Machine-learning estimates, not calculations

PrCd(111)/CaHI(001) stack; estimated r2SCAN+rVV10 (remark: this method failed a lab check: work of separation); work of separation: 0.32 J/m2
TiTe₂(0001)/Pt₃Ge(112) stack; estimated r2SCAN+rVV10; work of separation: 1.18 J/m2
V₈N(100)/TiTc(110) stack; estimated r2SCAN+rVV10; work of separation: 6.12 J/m2
F-43m BP(110) on P21/m HfSe3(001); estimated r2SCAN+rVV10; work of separation: 0.24 J/m2
R-3c InF3(0001) on Pnnm FeAs2(010); estimated r2SCAN+rVV10; work of separation: 0.36 J/m2
ZrS₃(001)/BaCu₂Se₂(001) stack; estimated r2SCAN+rVV10; work of separation: 0.45 J/m2
LaTaO₄(100)/ZnSnO₃(112̄0) stack; estimated r2SCAN+rVV10; work of separation: 1.4 J/m2
P63/mmc Nb4AlC3(0001) on I41/amd Sn(101); estimated r2SCAN+rVV10; work of separation: 3.12 J/m2
Cu₃Au(111) on top of Sn-ended SrSnO₃(010); estimated r2SCAN+rVV10 (remark: this method failed a lab check: a work of adhesion's change between two substrates); work of separation: 1.46 J/m2
Fd-3m Si(100) on Pm-3m ScF3(100); estimated r2SCAN+rVV10; work of separation: 0.96 J/m2
Sc₂O₃(110)/SiO₂(100) [P4₁2₁2] stack; estimated r2SCAN+rVV10; work of separation: 2.64 J/m2
Pm-3m FeCo(110) on Cmce CoGe2(111); estimated r2SCAN+rVV10; work of separation: 3.43 J/m2
ZrSi₂(021)/KN₃(112) stack; estimated r2SCAN+rVV10 (remark: this method failed a lab check: work of separation); work of separation: 0.43 J/m2
Ni₂B(101)/Bi₂In₄S₉(100) stack; estimated r2SCAN+rVV10 (remark: this method failed a lab check: work of separation); work of separation: 1.25 J/m2
Cr(110) on top of MgSiN₂(100); estimated r2SCAN+rVV10 (remark: this method failed its lab check); work of separation: 2.87 J/m2
KMgF₃(100)/LaCuOSe(101) stack; estimated r2SCAN+rVV10; work of separation: 0.86 J/m2
ZrB₂(101̄1)/Nb₅N₆(0001) stack; estimated r2SCAN+rVV10; work of separation: 2.73 J/m2
Al(100)/DyCl₃(010) stack; estimated r2SCAN+rVV10 (remark: this method failed a lab check: work of separation); work of separation: 0.31 J/m2
RuAl(110) on top of B-ended MgB₂(0001); estimated r2SCAN+rVV10 (remark: this method has passed no lab check, and failed one on pairs that react); work of separation: 5.13 J/m2
AuZn(111)/CaCN₂(011̄2) stack; estimated r2SCAN+rVV10 (remark: this method failed a lab check: work of separation); work of separation: 0.89 J/m2
TiN(100)/RbAu(110) stack; estimated r2SCAN+rVV10 (remark: this method failed a lab check: work of separation); work of separation: 0.73 J/m2
Ni₃Se₂(101̄1)/TbAs(100) stack; estimated r2SCAN+rVV10; work of separation: 1.4 J/m2
Pd(111) on top of CaF₂(111); estimated r2SCAN+rVV10 (remark: this method failed a lab check: a work of adhesion's change between two substrates); work of separation: 0.57 J/m2
Pt₂Ge(101̄0)/NbAs(001) stack; estimated r2SCAN+rVV10; work of separation: 4.35 J/m2